crystal  method  remark  reversible work per unit area to separate the interface into two free surfaces [J m-2]
Zn(0001) on Ti-ended PbTiO3(100) (tetragonal perovskite structure)  ML-r²SCAN+rVV10  this method failed a lab check  0.71
Nb(110) on Zr-ended CaZrO3(010) (orthorhombic perovskite structure)  ML-r²SCAN+rVV10  this method failed a lab check  1.97
Mo(110)/NiGe(210) (MnP structure)  ML-r²SCAN+rVV10  this method failed a lab check  3.52
Cr(110)/La2O3(0001) (A-type sesquioxide structure)  ML-r²SCAN+rVV10  this method failed a lab check  1.68
Ir(111)/Mo5Si3(101) (W5Si3 structure)  ML-r²SCAN+rVV10  this method failed a lab check  4.92
CuZn(110)/Nb2O5(100) (B-type pentoxide structure)  ML-r²SCAN+rVV10  this method failed a lab check  0.74
Mo(110)/TaSi2(10−11) (C40 structure)  ML-r²SCAN+rVV10  this method failed a lab check  4.32
Bi(0001) on NaTaO3(120) (orthorhombic perovskite structure)  ML-r²SCAN+rVV10  this method failed a lab check  0.23